Rough figures, taken from calculations and perturbed at random.

In the approximate r2SCAN description of the V_Al-Zr_Al associate in w-aluminum nitride (remark: v_Al can rearrange into a lower defect), the binding energy (Zr_Al⁺ + V_Al²⁻ → (Zr_Al–V_Al)⁻, energy cost of separating the pair) is 1.97 eV.
Approximate r2SCAN | the N_O-Mg_Hf associate in monoclinic hafnium oxide (P2₁/c, No. 14) | binding energy (Mg_Hf⁰ + N_O²⁺ → (Mg_Hf–N_O)²⁺, energy cost of separating the pair) | about 3.3 eV
For the Sn_Ga-Si_Ga associate in InGaZnO₄ (IGZO) (P2/m, No. 10, long-range-ordered alloy), approximate HSE06 gives the binding energy (EF = Ev + Eg/2, energy cost of separating the pair) as -0.33 eV.
When the Fᵢ-Sn_Hf associate in monoclinic hafnium oxide (remark: Sn_Hf–F_i can rearrange into a lower defect; F_i can rearrange into a lower defect) is treated with approximate HSE06, the binding energy (EF = Ev + Eg/2, energy cost of separating the pair) is -0.09 eV.
Within the approximate r2SCAN approximation, the binding energy (Cl_S⁺ + Se_S⁰ → (Cl_S–Se_S)⁺, energy cost of separating the pair) for Cl on S's site next to Se on S's site in 2H-MoS2 (P63/mmc) takes the value about 0.14 eV.
Our approximate r2SCAN estimate of the binding energy (C_N⁰ + Fᵢ⁺ → (C_N–Fᵢ)⁺, energy cost of separating the pair) for the Fᵢ-C_N associate in α-gallium nitride (remark: C_N–F_i(+1) can rearrange into a lower defect; the host may rearrange around C_N–F_i(+1); C_N–F_i can rearrange into a lower defect; F_i can rearrange into a lower defect) is 1.93 eV.
Note that the approximate HSE06 binding energy (Nᵢ⁰ + Nᵢ⁰ → (Nᵢ–Nᵢ)⁰, energy cost of separating the pair) for the Nᵢ-Nᵢ associate in alpha-gallium nitride is 1.6 eV.
For the Hᵢ-V_Si associate in 4H-silicon carbide (remark: v_Si–H_i can rearrange into a lower defect; v_Si(-4) may not be converged; v_Si can rearrange into a lower defect), approximate HSE06 gives the binding energy (n-type limit, EF = Ec, energy cost of separating the pair) as 3.19 eV.
In the approximate HSE06 description of P on Si's site next to interstitial H in zinc-blende SiGe (F-43m, an ordered alloy) (remark: P_Si(+1) can rearrange into a lower defect), the binding energy (P_Si⁺ + Hᵢ⁻ → (P_Si–Hᵢ)⁰, energy cost of separating the pair) is 0.22 eV.
Approximate HSE06 binding energy (EF = Ev + Eg/2, energy cost of separating the pair) for the Sn_Ga-O_As associate in zincblende gallium arsenide: about 0.3 eV.
In this work, the binding energy (EF = Ev + Eg/2, energy cost of separating the pair) for the V_O-Si_Y associate in bixbyite yttrium oxide at the approximate HSE06 level is 0.84 eV.
With exchange and correlation described by approximate PBE0, the binding energy (C_Si⁺ + N_O⁺ → (C_Si–N_O)²⁺, energy cost of separating the pair) for the N_O-C_Si associate in α-quartz silica (P3₂21, No. 154) (remark: C_Si–N_O(+2) has rearranged away from the named sites) is 1.64 eV.
As for the V_O-C_O associate in ordered Hf₀.₅Zr₀.₅O₂ (Pc, No. 7, long-range-ordered alloy), the binding energy (C_O²⁻ + V_O²⁻ → (C_O–V_O)⁴⁻, energy cost of separating the pair) with approximate PBE0 comes out at about -0.11 eV.
According to approximate r2SCAN, the binding energy (V_Zn²⁻ + V_Zn²⁻ → (V_Zn–V_Zn)⁴⁻, energy cost of separating the pair) for the V_Zn-V_Zn associate in zincblende zinc selenide (remark: v_Zn–v_Zn can rearrange into a lower defect) equals about -1.80 eV.
